Neural-network predictions for possibly hypothetical materials (not first-principles results)

Within ML-HSE06 with spin–orbit coupling, In0.25Al0.75As/AlSb on GaAs0.8125P0.1875(001) (remark: this method failed a lab check) is found to have a valence band offset (first layer relative to the second layer) of -1.06 eV.

Within ML-r2SCAN, a pair of Pb_Hf and Hf_Pb antisite defects in monoclinic Hf₂Pb₄C₆O₂₃ (C2/m, no. 12) (charge: 0) is found to have an energy cost of swapping two nearby atoms of 1.66 eV.

Within ML-r2SCAN+rVV10, the (112̄0) facet of rhombohedral Rb₂NaMoO₃F₃ (R3, no. 146) is found to have a surface energy per unit area of 0.50 J m⁻².

Within ML-r2SCAN+rVV10 with HSE06 band edges, 1L WS₂ on a NbSe₂ electrode (remark: this method failed a lab check) is found to have an n-type Schottky barrier height of 1.75 eV.